Surrogate-model predictions

We ran surrogate r2SCAN+rVV10 on fcc Co(111) on RbDyS2(10-14) (remark: this method failed a lab check: work of separation) and found that its W_sep is 1.6 J m⁻².
When HoMg(100) on AlAs(110) is calculated with surrogate r2SCAN+rVV10 (remark: this method failed a lab check: work of separation), the W_sep is 2.2 J m⁻².
When Hf2Si(211) on Ca3BiN(110) is calculated with surrogate r2SCAN+rVV10 (remark: this method failed a lab check: work of separation), the W_sep is 1.1 J m⁻².
When HfTe5(010) on PtAl(111) is calculated with surrogate r2SCAN+rVV10, the W_sep is 1.1 J m⁻².
When MgAg(110) on YCu5(10-10) is calculated with surrogate r2SCAN+rVV10, the W_sep is 2.1 J m⁻².
We ran surrogate r2SCAN+rVV10 on P63mc InN(10-10) on Pbca ZnAs(001) and found that its W_sep is 1.8 J m⁻².
We ran surrogate r2SCAN+rVV10 on I4/mcm Nb5Ge3(110) on R-3m B(01-12) (remark: this method failed a lab check: work of separation) and found that its W_sep is 4.2 J m⁻².
When YB12(100) on NdHg(110) is calculated with surrogate r2SCAN+rVV10, the W_sep is 2.6 J m⁻².
When Pm-3m LaZn(100) on Fd-3m Si(100) is calculated with surrogate r2SCAN+rVV10 (remark: this method failed a lab check: work of separation), the W_sep is 3.7 J m⁻².
When Fm-3m Cu(100) on P4/mmm MnIr(112) is calculated with surrogate r2SCAN+rVV10, the W_sep is 3.6 J m⁻².
We ran surrogate r2SCAN+rVV10 on hexagonal Co(10-10) on Sn(110) and found that its W_sep is 2.7 J m⁻².
When LaH2(110) on InP(100) is calculated with surrogate r2SCAN+rVV10 (remark: this method failed a lab check: work of separation), the W_sep is 2 J m⁻².